# Approximate values from a learned model for possibly hypothetical materials

B8Ru (space group I4/mmm) by ML-r2SCAN → elastic tensor component C$_{44}$ 203 GPa
YMg5Zn7 (space group Imm2) by ML-r2SCAN → electrical resistivity times electron mean free path (ρ·λ) for transport along the best axis 13 ×10⁻¹⁶ Ω m²